Estimates only: a machine-learned model predicted what each named method would give, and no value below is a calculation or measurement. Some random noise has been added.

The ML-hybrid DFT (HSE06) number for the binding energy (positive if they attract) (between neutral defects) of interstitial Mn paired with interstitial Cl in zinc-blende BAs is 1.23 eV.
Going by ML-DFT (r2SCAN), the work of adhesion (energy per area to part the interface into relaxed surfaces, leaving the impurity where the energy is lower) for an overlayer of Sr(001) on ZrN(110) with 6.0 atoms of Zr per square nanometre at the buried interface (remark: not checked against measurements) should be 1.1 J m-2.
With the ML-r²SCAN+rVV10 functional, the relaxed work of adhesion for the Os(0001)/MoN(0001) interface after the addition of S at a coverage of 0.69 ML (remark: this method has passed no lab check, and failed one on pairs that react) works out to about 1.1 J m-2.
If you need the binding energy of the complex (positive means attraction) for neutral pair from neutral constituents for Mn_{Hf}-Zn_{Hf} in HfO4Zr (Pc, ordered mixed crystal), ML-hybrid DFT (HSE06) gives 1.14 eV.
The ML-hybrid DFT (HSE06) data give the E_bind (isolated defects minus complex) for neutral pair from neutral constituents for an Au–Pt defect pair (Au_i–Pt_i) in zinc blende gallium antimonide as about 0.69 eV.
Evaluating the interfacial work of separation (both surfaces relaxed, impurity retained by the one that binds it more strongly) for TiAl-ended Ti₃AlN(111) coated with Nb(110), with Ti at an areal density of 8.0 nm^-2 at the boundary (remark: not checked against measurements) with ML-DFT (r2SCAN) gives 3.0 J m-2.
Q: What is the ML-hybrid DFT (HSE06) complex binding energy (isolated defects minus complex) for neutral defects for N on O's site next to Se on O's site in monoclinic ZrO2 (P21/c)? A: about 0.4 eV.
The ML-r²SCAN+rVV10 data give the interfacial work of separation (both surfaces relaxed, impurity retained by the one that binds it more strongly) for a layer of Nb(110) on a substrate of TiO2-ended BaTiO₃(001) with 1.4e15 F atoms per square centimetre sandwiched between them (remark: this method failed a lab check: a work of adhesion's change between two substrates) as about 1.1 J m-2.
